Estimates for ideal, clean interfaces

[ML-estimated r²SCAN+rVV10] monoclinic molybdenum dioxide (010)/lithium oxide (111) (remark: this method failed a lab check: work of separation): work of interfacial separation = 0.55 J/m^2
[ML-estimated r²SCAN+rVV10] Ti5Se4 (110)/rhodium (111): work of interfacial separation = 2.55 J/m^2
[ML-estimated r²SCAN+rVV10] P63/mmc CaIn2P2(0001) on Pbcn Rh2O3(001): work of interfacial separation = 2.44 J/m^2
[ML-estimated r²SCAN+rVV10] Hf3Te2 (001)/YCuS2 (100) (remark: this method failed a lab check: work of separation): work of interfacial separation = 0.3 J/m^2